Estimated by a model fitted to DFT

At the ML-estimated HSE06 level, Cr on Si's site next to N on Ge's site in zinc-blende SiGe (space group F-43m) (an ordered alloy) shows an energy gain upon Cr_Si(0) + N_Ge(-1) → Cr_Si–N_Ge(-1) of 1.09 eV.

According to ML-HSE06, F on O's site next to Ta on In's site in bixbyite In2O3 has a binding energy with pair and constituents neutral of -0.84 eV.

At the ML-predicted HSE06 level, C on Al's site next to Zr on La's site in rhombohedral LaAlO3 shows a binding energy in the neutral charge state of 1.14 eV.

According to ML-estimated HSE06, the N_i defect adjacent to La on the Zr sublattice in Hf0.5Zr0.5O2 in hafnia's polar orthorhombic form, with Hf and Zr in alternate (001) planes has a defect-pair binding energy for La_Zr(-1) + N_i(-1) → La_Zr–N_i(-2) of 0.18 eV.

According to ML-estimated HSE06, substitutional Sn on the Ce sublattice next to an Y atom occupying a Ce site in ceria (CeO2) (space group Fm-3m) has an energy lowering upon pairing, Sn_Ce(0) + Y_Ce(-1) → Sn_Ce–Y_Ce(-1) of 0.2 eV.

According to ML-HSE06, a palladium atom occupying a carbon site beside gold on the carbon site in diamond has a binding energy (positive if they attract) (Fermi level at mid-gap) of 5.25 eV.

According to ML-predicted HSE06, Ca on Y's site next to Na on Y's site in bixbyite Y2O3 has a binding energy in the neutral charge state of 0.88 eV.

According to ML-estimated HSE06, Cl substituting for N next to substitutional Ca on the Ga site in wurtzite GaN has a binding energy evaluated at the conduction band's bottom of 1 eV.

At the ML-estimated HSE06 level, substitutional O on the Si sublattice paired with an extra, interstitial N atom in 4H-SiC (space group P63mc) shows a binding energy for O_Si(0) + N_i(0) → O_Si–N_i(0) of 2.88 eV.

At the ML-predicted HSE06 level, a single H interstitial adjacent to a single W atom replacing Sc in bixbyite Sc2O3 shows an energy released by the reaction W_Sc(+2) + H_i(-1) → W_Sc–H_i(+1) of 1.73 eV.

According to ML-predicted HSE06, the Zr_Ga-Cl_i pair in β-Ga2O3 has a complex binding energy, Zr_Ga(+1) + Cl_i(+1) → Zr_Ga–Cl_i(+2) of -0.18 eV.

According to ML-estimated HSE06, a germanium atom occupying a lanthanum site next to a Te_O substitution in hexagonal La2O3 has a binding energy for Ge_La(+1) + Te_O(0) → Ge_La–Te_O(+1) of 1.66 eV.

At the ML-predicted HSE06 level, substitutional carbon on the gallium sublattice next to a Mg_Ga substitution in zinc-blende GaP shows a Fermi-level-dependent binding energy at mid-gap of 0.61 eV.

At the estimated HSE06 level, Ba on Ca's site next to a vacancy of Ca in CaF2 (space group Fm-3m) shows a fixed-charge binding energy for Ba_Ca(0) + v_Ca(-1) → Ba_Ca–v_Ca(-1) of 0.59 eV.

At the ML-HSE06 level, an iodine atom occupying an oxygen site next to lanthanum in place of one aluminum atom in α-Al2O3 (space group R-3c) shows an association energy for I_O(+3) + La_Al(+1) → I_O–La_Al(+4) of 0.93 eV.

According to ML-estimated HSE06, the As-on-Zn substitution adjacent to the Ge_Zn substitutional defect in InGaZnO4 (space group P2/m) (an ordered alloy) has a E_B (neutral) of -0.38 eV.